Predictions of a model fitted to DFT for real and hypothetical materials.

Formula  Space group  Theory  Bandgap pressure coefficient αP [meV/GPa]
CuNiTiO4  Imma, #74  ML-r2SCAN+U  -7